Estimates from a network trained on simulations:

| crystal | symmetry | method | ωp [eV] |
|---|---|---|---|
| Cs6Ti5F | C2/m | ML-r2SCAN | 1.29 |
| Ba3Au4Sn2 | C2/m | ML-r2SCAN+rVV10 | 2.82 |